Approximate values: calculated results with some random noise added.

The approximate HSE06 hybrid DFT value of the (+/0) donor level above the valence band for La on Zr's site next to Y on Zr's site in HfZrO4 (Pc, an ordered alloy) (remark: the host may rearrange around La_Zr–Y_Zr(+1)) is about 0.74 eV.
Approximate r2SCAN (Ansatz, on a learned potential's structure, mesh ang: 24) average segregation energy per defect for a Σ9(114) grain boundary in W with O at interstitial site 1: -2.39 eV.
Within approximate r2SCAN (Ansatz, on a learned potential's structure, mesh ang: 32), the average segregation energy per defect for a Σ27(115) grain boundary in Cu with S for its roomy atom comes to -0.25 eV.
With approximate r2SCAN+rVV10 with HSE06 band edges, the ΔEv (La2O2S relative to Ta3N5) for the La2O2S(0001)/Ta3N5(001) heterointerface is about -0.72 eV.
The predicted maximum E_saddle among steps that move the dopant for diffusion of the B_Sc-V_Sc complex in bixbyite Sc2O3 (3- charge state), using approximate HSE06 hybrid DFT, is 1.71 eV.
The approximate r2SCAN meta-GGA prediction for the E(solute at interface) − E(solute in bulk In0.5Ga0.5As) of substitutional Se on the As site at the In0.5Al0.5As/In0.5Ga0.5As(001) interface (0.72×10¹⁴ atoms/cm²) is about 0.1 eV.
Evaluating the metastable (0/−) acceptor level above the valence band for the Ca_Y–Si_Y pair in bixbyite Y2O3 with approximate r2SCAN meta-GGA gives 4.44 eV.
Next is B for Si in plane 3 (site 2, with 2 Ge and 2 Si as neighbours) at a contact of amorphous Ti0.62(Si,Ge)0.38 on Si0.5Ge0.5, sample 1, where approximate r2SCAN (VASP, unrelaxed) puts the ΔΦBn at 0.36 eV.
Approximate r2SCAN meta-GGA predicts the (0 0 1) in-plane migration barrier for Hf_i migration in rhombohedral YOF (4+ charge state) (remark: r2SCAN's barrier changed by +0.34 eV from the smaller supercell to the larger, so it may not be converged in the cell's size; In r2SCAN the search met a form with two or more host atoms on other elements' sites, 3.1 eV under the path's top; The lowest form's or the saddle's largest moves, in the smaller cell and then in HSE06, add up to over 0.8 Å, so HSE06's value is less sure) to be about 3.0 eV.
In the approximate r2SCAN meta-GGA description of Be migration by the interstitial mechanism in InGaAs2 (P-4m2, ordered zinc-blende, charge +2), the upper limit on E_mig for 3D diffusion is about 1.23 eV.
